BeSiAs2 (Pna21), at 300 K by ML-DFT-r2SCAN → lattice thermal conductivity without isotope scattering 92 W m-1 K-1
Ag4Pt3 (C2/m, no. 12) by ML-DFT-r2SCAN → modulus of elasticity in shear 47.3 GPa
Ag5PRhSe3F7 (Pmc21, no. 26) by ML-DFT-r2SCAN → incompressibility 42.4 GPa
Al4SiSb2Se (I-42m, no. 121) by ML-r2SCAN+rVV10 → average lattice thermal conductivity κL at 300 K without isotope scattering (Boltzmann transport equation, r2SCAN) 21.0 W m-1 K-1
AgGeRh2Au2Si2Te8 (P1, no. 1) by ML-DFT-r2SCAN → formation enthalpy -0.21 eV per atom
La5Ni2Al3 (Cmcm) by ML-DFT-r2SCAN → predicted energy gap 0.00 eV
BaZn2N2 (P-3m1), neutral N vacancy, N-rich by ML-DFT-r2SCAN → formation energy E_f 1.32 eV
CoLa3Si3 (C2/m, no. 12), neutral Si-site vacancy, Si-rich conditions by ML-DFT-r2SCAN → formation energy E_f 2.12 eV
a-(La2O3)0.408(WO3)0.31(BaO)0.183(GeO2)0.099 by ML-r2SCAN with HSE06's shift (remark: a learned potential made the glass; this method failed a lab check) → predicted Tauc band gap 4.52 eV
BiInSi (P213) by ML-DFT-r2SCAN → electron-phonon resistivity at 300 K 44.4 μΩ-cm
Pd10HgAg4Li3 (Imm2, no. 44) by ML-DFT-r2SCAN → electron-phonon resistivity at 300 K 7.7 μΩ-cm
garnet-type In2Ca3Ge3O12, (110) facet by ML-DFT-r2SCAN → valence band maximum below the vacuum level 5.77 eV
a-Si9As33Sb16Te36Se6 (at.%) by ML-DFT-HSE06 (remark: a learned potential made the glass) → predicted bandgap without tail states 1.50 eV
monolayer GaTe on Ru(10-10) by ML-r2SCAN+rVV10 → Wad (unrelaxed) 1.61 J/m2
Ca5Sb3F (P63/mcm, no. 193) by ML-DFT-HSE06 → ion-clamped dielectric constant 9.2
TiS2/single-layer ZrSe3 by ML-r2SCAN+rVV10 → Wad (unrelaxed) 0.30 J/m2